A fitted model's guesses for real and hypothetical materials:

| Compound | Symmetry | Case | Theory | Remark | Result |
|---|---|---|---|---|---|
| VRhS4 bilayer | - | - | ML-r2SCAN+rVV10 | this method failed a lab check | interlayer separation energy 0.372 J/m² |
| AlBiCa2O6 | P2_1/c | interstitial neon | an ML model of the study of a defect (r2SCAN, against HSE06's band edges) | further charges may be stable | defect formation energy for a midgap Fermi level, minimized over the allowed atomic chemical potentials 3.24 eV |
| Bi2KNaTe4 | R-3m | temperature: 300 | ML-r2SCAN+rVV10 | - | mean κ_lat at 300 K with no phonon–isotope scattering (r2SCAN phonon BTE) 1.20 W/m-K |
| single-layer Bi2Te3 contacted by AuAl2(111) | - | - | ML-r2SCAN+rVV10 with HSE06 band edges | this method failed a lab check | Schottky barrier to the conduction band -0.87 eV |
| TeI2 bilayer | - | - | ML-r2SCAN+rVV10 | this method failed a lab check | interlayer separation energy 0.220 J/m² |
| Al5GaP6 | P31m | - | ML-r2SCAN and r2SCAN+rVV10 | - | total (electronic + ionic) dielectric constant 9.8 |
| Re(0001) in contact with HfGeO4(001) (scheelite type) | - | - | ML-r2SCAN+rVV10 with HSE06 band edges | - | Schottky barrier to the conduction band 2.11 eV |
| Cu2ZnZr(110) slab | Fm-3m | - | ML-RPBE | - | RPBE adsorption energy of CH3 0.24 eV |
| Au6Hf2In | C2/m | - | ML-r2SCAN, from the Fermi surface | - | direction-averaged plasma frequency 3.72 eV |
| Pd2ZrAl | P63/mmc | - | ML-r2SCAN meta-GGA | - | Drude plasma frequency 4.47 eV |
| In0.5Ga0.5Sb–In0.75Ga0.25As0.8125Sb0.1875 heterointerface, pseudomorphic on InP(001) | - | - | ML-HSE06+SOC | this method failed a lab check | CBO (In0.75Ga0.25As0.8125Sb0.1875 − In0.5Ga0.5Sb) -0.68 eV |
| Ni3Zr | P6_3/mmc | V(Ni) migration, path: the easiest | ML-r2SCAN on a learned potential's paths | - | migration energy ΔE_m 1.59 eV |